formula  functional  remark  electron barrier from the first layer into the second [eV]
InAs1−xPx (x = 0.875)/Al0.75Ga0.25As0.5625P0.4375 grown on Ge(110)  ML-HSE06 with spin–orbit coupling  this method failed a lab check  0.34
GaAs1−xSbx (x = 0.1875)/GaP grown on In0.75Al0.25P(001)  ML-HSE06 with spin–orbit coupling  this method failed a lab check  0.08
InxGa1−xAs (x = 0.875)/HgxMg1−xSe (x = 0.5) grown on InP(001)  ML-HSE06 with spin–orbit coupling  this method failed a lab check  0.12
AlxGa1−xAs (x = 0.375)/InxGa1−xP (x = 0.4375) grown on AlAs0.75P0.25(001)  ML-HSE06 with spin–orbit coupling  this method failed a lab check  -0.11